| formula | space group | case | functional | remark | result |
|---|---|---|---|---|---|
| ScAl$_3$(110) (Pm$\bar{3}$m) deposited on CsN$_3$(112) (I4/mcm) | - | - | ML-r2SCAN+rVV10 with HSE06 band edges | this method failed a lab check | electron barrier 1.1 eV |
| MoTiC | P3m1, No. 156 | - | ML-r²SCAN | - | bulk modulus 229 GPa |
| hafnium molybdate (HfMo$_2$O$_8$) | C2/c, No. 15 | point defect Sr$_{\mathrm{Hf}}$, at the chemical potential limit most favorable to the defect | ML-r2SCAN with HSE06 band edges | further charges may be stable | formation energy with Fermi level in mid gap 3.5 eV |
| In0.3125Ga0.6875As0.8125Sb0.1875/In0.5625Al0.4375As0.125P0.875 on InP(001) | - | - | ML-HSE06 + SOC | this method failed a lab check | electron barrier from the first layer into the second 0.7 eV |
| amorphous Ga51Zr40In9 oxide | - | - | ML-r2SCAN with HSE06's shift | a learned potential made the glass; this method failed a lab check | estimated Tauc gap 4.5 eV |
| AgLiHgGeS4 | I-4 | interstitial H, in the growth that favours it most | ML-r2SCAN with HSE06 band edges | further charges may be stable | formation energy with Fermi level in mid gap 0.9 eV |
| LiBe$_2$AlS$_4$ | Pc, No. 7 | - | ML-r²SCAN | - | estimated band gap 4.3 eV |
| VMo$_2$S$_4$ | C2/m, No. 12 | - | ML-r²SCAN | without LO-TO splitting | top optical phonon 407 cm⁻¹ |
| CuNpI$_6$ | C2/m, No. 12 | - | ML-r2SCAN+U+rVV10 | - | mean electron mass 4 electron masses |
| Ca3Fe2Si5 | Pnma | (101) surface | ML-r²SCAN | - | surface energy 1.0 J/m² |
| SmY$_3$B$_2$(10$\bar{1}$1) surface | P6/mmm, No. 191 | - | ML-r²SCAN | - | adsorption energy of Cl by r2SCAN -3.4 eV |
| Ti2Nb3S4 | C2/m | - | ML-r²SCAN | - | plasma frequency 2.7 eV |
| CoZnSi(001) surface | P4/nmm, No. 129 | - | ML-RPBE | - | adsorption energy of C by RPBE 3.4 eV |
| NaCuIn2S4 | I-4 | - | ML-r2SCAN+rVV10 | - | bulk modulus 53 GPa |
| MnCo$_{10}$B$_3$ | Fm$\bar{3}$m, No. 225 | - | ML-r²SCAN | - | shear modulus 92 GPa |
| Ti$_2$USn | Cmcm, No. 63 | - | ML-PBEsol | - | shear modulus 45 GPa |
| ordered Sb$_2$Se$_{1.5}$S$_{1.5}$ | C2/m, No. 12 | temperature: 300 | ML-r2SCAN+rVV10 | - | mean lattice thermal conductivity with one isotope of each element at 300 K by the Boltzmann equation in r2SCAN 1.2 W/(m K) |
| Rb$_3$Lu$_2$Br$_9$ | P$\bar{3}$1c, No. 163 | - | ML-HSE06 | - | electronic permittivity 2.9 |
| barium zincate (BaZnO$_2$) | R$\bar{3}$m, No. 166 | point defect Vac$_{\mathrm{O}}^{0}$, O-rich conditions | ML-r²SCAN | - | defect formation energy 4.1 eV |
| F-43m SiGe(110) on Aea2 Si2CN4(100) | - | - | ML-r2SCAN+rVV10 | this method failed a lab check | work of separation 1.4 J/m² |
| K$_3$OI(100) (Pm$\bar{3}$m)/ZnTiO$_3$(10$\bar{1}$4) (R$\bar{3}$) heterojunction | - | - | ML-r2SCAN+rVV10 with HSE06 band edges | - | valence offset (film less substrate) 2.1 eV |
| Ruddlesden-Popper Ba$_3$Zr$_2$S$_7$ | I4/mmm, No. 139 | - | ML-r2SCAN+rVV10 | - | energy of formation -2.2 eV per atom |
| Sr3SnNb8O24 | P1 | Sn on Sr's site, in the growth that favours it most | ML-r2SCAN with HSE06 band edges | further charges may be stable | formation energy with Fermi level in mid gap 0.4 eV |
| Ta$_4$C$_3$S$_2$ | R3m, No. 160 | - | ML-r²SCAN | - | shear modulus 60 GPa |
| Hf(0001)/1L-Bi$_2$Te$_3$ junction | - | - | ML-r2SCAN+rVV10 | - | unrelaxed work of separation 3.3 J/m² |
| P42/mcm AgTaF6(001) on C2/c Nb2O5(001), fit 2 | - | - | ML-r2SCAN+rVV10 with HSE06 band edges | - | valence offset (film less substrate) 0.2 eV |
| Rb$_4$Li$_2$AlBiF$_{12}$ | P6$_3$, No. 173 | - | ML-r2SCAN+rVV10 | - | mean electron mass 4 electron masses |
| a-Si$_{29.5}$Mg$_{10.9}$O$_{39.4}$N$_{20.3}$ | - | - | ML-r²SCAN | a learned potential made the glass | formation energy -2.2 eV/atom |
| Cu$_4$Hf$_7$S$_{16}$ | R$\bar{3}$m, No. 166 | S/Hf site exchange, charge: 0 | ML-r²SCAN | - | energy to exchange two nearby atoms 5.8 eV |
| tungsten (W) | Im$\bar{3}$m, No. 229 | isolated Mo solute atom | ML-r²SCAN | - | heat of solution from its element -0.1 eV |
| Tl$_2$YFeO$_6$ | P312, No. 149 | - | ML-r2SCAN+U | without LO-TO splitting | top optical phonon 581 cm⁻¹ |
| Y$_2$MgS$_4$ | Fd$\bar{3}$m, No. 227 | - | ML-r2SCAN+rVV10 | - | mean lattice thermal conductivity with one isotope of each element at 300 K by the Boltzmann equation in r2SCAN 9 W/(m K) |